Machine-learning estimates, not calculations

Task: estimate the ML-estimated HSE06 result for barium replacing hafnium paired with sodium replacing hafnium in baddeleyite-type HfO$_2$ (remark: shallow levels aren't counted).
Answer: transition level above valence band (-1/-3) 1.89 eV

Q: What does estimated HSE06 give for bromine replacing arsenic paired with copper in an interstitial position in cubic BAs (remark: shallow levels aren't counted)?
A: The transition level above valence band (+3/+2) is 0.21 eV.

Q: What does ML-predicted HSE06 give for lithium replacing zirconium paired with a zirconium vacancy in HfZrO$_4$ (Pc) (ordered alloy phase) (remark: shallow levels aren't counted)?
A: The transition level above valence band (-5/-7) is 2.63 eV.

Task: estimate the surrogate HSE06 result for carbon replacing lanthanum paired with phosphorus replacing oxygen in hexagonal La$_2$O$_3$ (remark: shallow levels aren't counted).
Answer: transition level above valence band (0/-2) 4.14 eV